Estimated by a model fitted to DFT

| crystal | theory | remark | result |
|---|---|---|---|
| Fe (110) on an In<sub>2</sub>O<sub>3</sub> (11−20) (corundum type) substrate | ML-predicted r²SCAN+rVV10 | this method failed a lab check: a work of adhesion's change between two substrates | work of separation (WoS) 2.47 J/m2 |
| MoC (11-20)/WC (10-10) | ML-predicted r²SCAN+rVV10 | - | work of interfacial separation 4.86 J/m2 |